According to ML-r2SCAN+rVV10, CoSi₂(110)/1L-HfSe₂ has a work of separation without relaxation of 0.6 J/m2.
At the ML-r2SCAN+rVV10 level, Ir(111)/1L-SnSe shows a work of separation without relaxation of 1.8 J/m2.
At the ML-r2SCAN+rVV10 level, TaC(100)/1L-MoSSe (Se side down) shows a work of separation without relaxation of 0.6 J/m2.
According to ML-r2SCAN+rVV10, AuIn₂(111)/1L-HfSe₂ has a work of separation without relaxation of 0.5 J/m2.
According to ML-r2SCAN+rVV10, monolayer Bi2Te3 on In(101) has a work of separation without relaxation of 0.5 J/m2.
At the ML-r2SCAN+rVV10 level, Cd(0001)/1L-BiOBr shows a work of separation without relaxation of 0.3 J/m2.
According to ML-r2SCAN+rVV10, Sn(101)/1L-phosphorene has a work of separation without relaxation of 0.5 J/m2.
According to ML-r2SCAN+rVV10, Rh(100)/1L-PtSe₂ has a work of separation without relaxation of 1.9 J/m2.
According to ML-r2SCAN+rVV10, monolayer GaS on Cu(100) has a work of separation without relaxation of 0.7 J/m2.
At the ML-r2SCAN+rVV10 level, Ta(110)/1L-BiOCl shows a work of separation without relaxation of 0.8 J/m2.
According to ML-r2SCAN+rVV10, Pt₃Sn(111)/1L-PbI₂ has a work of separation without relaxation of 0.3 J/m2.
At the ML-r2SCAN+rVV10 level, 1T-TaSe₂/1L-ZrSe₂ shows a work of separation without relaxation of 0.3 J/m2.
According to ML-r2SCAN+rVV10, VN(100)/1L-SnS has a work of separation without relaxation of 0.7 J/m2.
According to ML-r2SCAN+rVV10, Fe(110)/1L-ZrSe₃ has a work of separation without relaxation of 2.5 J/m2.
At the ML-r2SCAN+rVV10 level, monolayer Bi2Te3 on Ti(10-10) shows a work of separation without relaxation of 4.4 J/m2.
At the ML-r2SCAN+rVV10 level, monolayer GaSe on Ca2N shows a work of separation without relaxation of 1.5 J/m2.
At the ML-r2SCAN+rVV10 level, monolayer GeSe on Pt(100) shows a work of separation without relaxation of 3.0 J/m2.
At the ML-r2SCAN+rVV10 level, Ag(100)/1L-GeSe shows a work of separation without relaxation of 0.9 J/m2.
According to ML-r2SCAN+rVV10, Rh(110)/1L-InSe has a work of separation without relaxation of 2.0 J/m2.
According to ML-r2SCAN+rVV10, TaN(110)/1L-BiOCl has a work of separation without relaxation of 2.5 J/m2.
At the ML-r2SCAN+rVV10 level, monolayer ZrSe2 on PtTe2 shows a work of separation without relaxation of 0.3 J/m2.
According to ML-r2SCAN+rVV10, monolayer BiOI on WSi2(110) has a work of separation without relaxation of 0.6 J/m2.
According to ML-r2SCAN+rVV10, Ag(110)/1L-BiOI has a work of separation without relaxation of 0.5 J/m2.
At the ML-r2SCAN+rVV10 level, monolayer MoTe2 on NbS2 shows a work of separation without relaxation of 0.4 J/m2.